# Surrogate-model predictions for known or invented materials (not first-principles results)

- BaThN2 (space group P4/nmm, no. 129), point defect Nb(Th): ML-hybrid DFT (HSE06) (remark: further charges may be stable) ε(1+/0) − Ev 1.62 eV
- HoSbO4 (space group C2/c), O vacancy: ML-r²SCAN with HSE06 band edges (remark: further charges may be stable; 4f levels left out) ε(1+/0) − Ev 2.36 eV
- MgZnS2 (space group P-4m2), Al on Zn's site: ML-hybrid DFT (HSE06) (remark: further charges may be stable) ε(1+/0) − Ev 3.78 eV
- Zn2AlO2N (space group Cmc21), S on N's site: ML-r²SCAN with HSE06 band edges (remark: further charges may be stable) ε(1+/0) − Ev 3.32 eV